Rough figures, taken from calculations and perturbed at random

| crystal | system | functional | transition level for +3/+1 relative to the VBM [eV] |
|---|---|---|---|
| 4H-SiC | Cl_C-O_i pair | approximate HSE06 | 0.17 |